Surrogate-model predictions

We ran ML-estimated HSE06 on F on O's site next to S on O's site in ferroelectric orthorhombic HfO2 (remark: shallow levels aren't counted) and found that its E(+5/+3) − E_VBM is 1.23 eV.

When I on the O site beside Hf on the Al site in α-Al2O3 (R-3c) is calculated with ML-HSE06, the binding energy with pair and constituents neutral is 1.95 eV.